Approximate values from a learned model (not calculations):

triclinic C9H16ClLiNbO8 in #2
functional: ML-DFT-HSE06
predicted E_gap: 3.17 eV

monoclinic Sr2GeBr6 in #14
functional: ML-DFT-HSE06
predicted E_gap: 4.12 eV

cubic Ca3BiBr3 in #221
functional: ML-DFT-HSE06
predicted E_gap: 2.21 eV

monoclinic Ba4HfZrPt2O12 in #3
functional: ML-DFT-HSE06
predicted E_gap: 3.38 eV

cubic ZnCr5Se8 in #216
functional: ML-DFT-HSE06
predicted E_gap: 0.00 eV

monoclinic Cs2BaSi2Se4O2 in #12
functional: ML-DFT-HSE06
predicted E_gap: 3.76 eV

orthorhombic Ba2MnPuS5 in #31
functional: ML-GW (G0W0 from r²SCAN)
predicted E_gap: 1.47 eV

monoclinic NaAgCaSiTe4 in #11
functional: ML-DFT-HSE06
predicted E_gap: 1.44 eV

orthorhombic Cs2Li3InS4 in #72
functional: ML-DFT-HSE06
predicted E_gap: 4.00 eV

orthorhombic MgCuGa2 in #62
functional: ML-DFT-HSE06
predicted E_gap: 0.00 eV

NaTa3Ir4Al4 in I-42m
functional: ML-DFT-HSE06
predicted E_gap: 0.84 eV

tetragonal ordered Ni3Sb0.5As0.5 in #123
functional: ML-DFT-HSE06
predicted E_gap: 0.00 eV

rhombohedral Ba2CaTeO6 in #148
functional: ML-DFT-HSE06
predicted E_gap: 5.36 eV

tetragonal ordered Ga2Se3.75S1.25 in #122
functional: ML-DFT-HSE06
predicted E_gap: 2.31 eV

Sc4Zn5As2O14 in Imm2
functional: ML-HSE06 with spin-orbit coupling
predicted E_gap: 3.64 eV

Cs9Ag3As2I6 in R-3m
functional: ML-DFT-HSE06
predicted E_gap: 2.21 eV

cubic K6W2O9 in #225
functional: ML-DFT-HSE06
predicted E_gap: 4.07 eV

orthorhombic Cs2NaLa2GaTe6 in #29
functional: ML-DFT-HSE06
predicted E_gap: 1.82 eV

tetragonal TaZrCo4Si2 in #123
functional: ML-DFT-HSE06
predicted E_gap: 0.00 eV

In2Ga4S9 in P-3m1
functional: ML-DFT-HSE06
predicted E_gap: 1.83 eV

Rb5Li2Sn7O5 in P2
functional: ML-DFT-HSE06
predicted E_gap: 0.43 eV

monoclinic La5As2P3S15 in #11
functional: ML-DD-RSH-CAM with spin-orbit coupling
predicted E_gap: 3.23 eV

monoclinic Ra2ThMg2Bi4 in #12
functional: ML-DFT-HSE06
predicted E_gap: 0.32 eV

cubic Ba2PbUO6 in #225
functional: ML-DFT-HSE06
predicted E_gap: 2.86 eV

orthorhombic Ba3InSbP2 in #64
functional: ML-DFT-HSE06
predicted E_gap: 0.79 eV

orthorhombic NaMgMnFeSe3 in #31
functional: ML-DFT-HSE06
predicted E_gap: 2.33 eV

Sr2ScO3Cl in Fdd2
functional: ML-DFT-HSE06
predicted E_gap: 5.47 eV

monoclinic C10H2Ag4O8 in #14
functional: ML-DFT-HSE06
predicted E_gap: 3.03 eV

orthorhombic Ti3SnO8 in #71
functional: ML-DFT-HSE06
predicted E_gap: 3.35 eV

Hg2Al(BC4As4)3(CAs)4 in P3m1
functional: ML-HSE06+D3
predicted E_gap: 1.35 eV

monoclinic Tc3I8Br3Cl in #5
functional: ML-DFT-HSE06
predicted E_gap: 1.60 eV

rhombohedral Dy5ZrZnSi3NO15 in #160
functional: ML-DFT-HSE06
remark: 4f levels left out
predicted E_gap: 4.44 eV